Surrogate-model predictions

crystal & method & remark & work of separation [J/m²] \\
\hline
B2 VTc(110) on a C-type Ho$_{2}$O$_{3}$(110) substrate & ML-predicted r²SCAN+rVV10 & this method failed a lab check: work of separation & 1.99 \\